Rough figures, taken from calculations and perturbed at random

crystal  space group  case  method  remark  result
polar orthorhombic HfO2  -  La_Hf substitution next to the O vacancy  approximate HSE06  -  0/-1 charge-state transition energy above the VBM 4.36 eV
zinc-blende SiGe  F-43m  As on Si's site next to P on Ge's site, an ordered alloy  approximate HSE06  As_Si–P_Ge can rearrange into a lower defect  pair binding energy for a Fermi level at the conduction band's bottom 0.24 eV
wurtzite GaN  P63mc  first-neighbour pair formed by the P-on-N substitution and N at an interstitial site  approximate HSE06  -  (+1/0) level measured from the valence band maximum 2.68 eV
diamond  -  substitutional B on the C site adjacent to one Al atom in place of a host C atom  approximate HSE06  -  fixed-charge binding energy for Al_C(-1) + B_C(-1) → Al_C–B_C(-2) -2.63 eV